Estimates, from a fitted model

compound | ML-estimated bulk modulus [GPa]
Sr14NiBi11 is 35
NaN is 32
Zn1.92Ti0.9776Zr0.0624O4 is 160
Hf2Fe5 is 160
Ti3N2 is 220
Fe4Sb2O9 is 160
Na2Mo2H8PtO12 is 31
Bi0.93FeO3Sr0.07 is 110